Q: What does ML-r2SCAN+rVV10 with HSE06 band edges give for ThO₂(110) contacted by Sr₃SnO(100) (remark: this method failed a lab check)?
A: The Ec − EF at the interface is 1.83 eV.

Q: What does ML-r2SCAN+rVV10 with HSE06 band edges give for P-6m2 NbN(10-10) on I4mm BaSrTi2O6(100) [perovskite (110)] (remark: this method failed a lab check)?
A: The Ec − EF at the interface is 0.21 eV.

Task: estimate the ML-r2SCAN+rVV10 with HSE06 band edges result for CaTiO₃(010) contacted by TiN(100) (remark: this method failed a lab check).
Answer: Ec − EF at the interface 0.15 eV

Task: estimate the ML-r2SCAN+rVV10 with HSE06 band edges result for rhombohedral LaAlO₃(0001) contacted by HfTe₃(001) (remark: this method failed a lab check).
Answer: Ec − EF at the interface 2.94 eV

Q: What does ML-r2SCAN+rVV10 with HSE06 band edges give for Sr₂TiO₄(001) contacted by CuTe(001) (remark: this method failed a lab check)?
A: The Ec − EF at the interface is 2.76 eV.

Q: What does ML-r2SCAN+rVV10 with HSE06 band edges give for GaGeTe(0001) contacted by Ta₂Se₃(101̄) (remark: this method failed a lab check)?
A: The Ec − EF at the interface is 0.63 eV.

Task: estimate the ML-r2SCAN+rVV10 with HSE06 band edges result for orthorhombic BaTiO₃(100) contacted by ZrTe₃(001) (remark: this method failed a lab check).
Answer: Ec − EF at the interface 1.74 eV

Task: estimate the ML-r2SCAN+rVV10 with HSE06 band edges result for Bi₂TeO₆(010) contacted by Ni(100) (remark: this method failed a lab check).
Answer: Ec − EF at the interface 0.33 eV

Q: What does ML-r2SCAN+rVV10 with HSE06 band edges give for Sr₃P₄(100) contacted by YGa₂(0001), lattice match 3 (remark: this method failed a lab check)?
A: The Ec − EF at the interface is 0.43 eV.

Task: estimate the ML-r2SCAN+rVV10 with HSE06 band edges result for CuGaTe₂(110) contacted by YPt₃(100) (remark: this method failed a lab check).
Answer: Ec − EF at the interface 0.73 eV

Task: estimate the ML-r2SCAN+rVV10 with HSE06 band edges result for GaF₃(0001) contacted by Ag(111) (remark: this method failed a lab check).
Answer: Ec − EF at the interface 1.93 eV

Task: estimate the ML-r2SCAN+rVV10 with HSE06 band edges result for Sn₂S₃(101) contacted by ScSe(100) (remark: this method failed a lab check).
Answer: Ec − EF at the interface 0.22 eV

Task: estimate the ML-r2SCAN+rVV10 with HSE06 band edges result for SrTa₂O₆(101) contacted by Ti₃AlC₂(0001) (remark: this method failed a lab check).
Answer: Ec − EF at the interface 0.32 eV

Q: What does ML-r2SCAN+rVV10 with HSE06 band edges give for MgIn₂S₄(100) contacted by TiGe₂(001) (remark: this method failed a lab check)?
A: The Ec − EF at the interface is 0.39 eV.

Task: estimate the ML-r2SCAN+rVV10 with HSE06 band edges result for Cs₂TeCl₆(111) contacted by TmMg(110) (remark: this method failed a lab check; 4f levels left out).
Answer: Ec − EF at the interface 0.59 eV

Task: estimate the ML-r2SCAN+rVV10 with HSE06 band edges result for Pm-3m TbZn(110) on Fm-3m PbSe(100) (remark: this method failed a lab check; 4f levels left out).
Answer: Ec − EF at the interface -0.19 eV